Approximate values from a learned model (not first-principles results).

With ML-DFT (r2SCAN), we obtain for Zn4IrNi2 (I4/mmm, No. 139) a compression modulus of 158 GPa. Calculations on InPd6Ba2B (Pmmm, No. 47) with ML-DFT (r2SCAN) yield a room-temperature resistivity of 29 μΩ cm. With ML-DFT (r2SCAN), we obtain for NbO5As (P4/n, No. 85) a total (electronic + ionic) dielectric constant of 14. With ML-DD-RSH-CAM, we obtain for a Cu-on-Al antisite in copper aluminum diselenide (Pmc2_1, No. 26) (remark: further charges may be stable) a (+/0) defect level above the top of the valence band of 0.1 eV. Calculations on AgMg(110) on TiO2(001) (anatase structure) with ML-r2SCAN+rVV10 (remark: this method failed a lab check) yield an interfacial work of separation of 1.4 J/m2. Calculations on the (10-11) surface of ScB2 (P6/mmm) with ML-RPBE yield a RPBE adsorption energy of N of -1.4 eV. Calculations on RuIrSr6 (P-3m1, No. 164) with ML-r2SCAN+rVV10 yield a compression modulus of 20 GPa. With ML-r2SCAN+rVV10, we obtain for Na(110) on Y2Si2O7(111) (thortveitite structure) (remark: this method failed a lab check) an interfacial work of separation of 0.5 J/m2. Calculations on C14H14BrN (P-1, No. 2) with ML-r2SCAN+rVV10 yield a m_e* of 6 mₑ. Calculations on C10H16Eu2Mo4N2O22 (C2, No. 5) with ML-r2SCAN+U+rVV10 yield a m_e* of 28 mₑ. With ML-DFT (r2SCAN), we obtain for Au8Rh2Pt6NdTb (C2/m, No. 12) a compression modulus of 173 GPa. Calculations on C4H6Cl4Li2N2O11Mo4 (P-1) with ML-r2SCAN+rVV10 yield a formation energy from the elements of -1.3 eV per atom. Calculations on Pd6Sr5O18 (C2/m, No. 12) with ML-DFT (r2SCAN) yield a shear modulus of 42 GPa. Calculations on the HfO2/Ti3Sn interface with ML-DFT (r2SCAN) (remark: a learned potential made the glass; this method failed a lab check) yield a gate electrode EWF of 3.6 eV. Calculations on the Hg0.125Zn0.4375Cd0.4375S0.4375Te0.5625/GaSb heterojunction on a (001) GaSb substrate with ML-HSE06 + SOC (remark: this method failed a lab check) yield a band offset VBM(Hg0.125Zn0.4375Cd0.4375S0.4375Te0.5625) − VBM(GaSb) of -0.9 eV. With ML-DFT (r2SCAN), we obtain for non-crystalline TeSe (atomic ratio Te:Se = 56:44) (remark: a learned potential made the glass) a static k value of 27.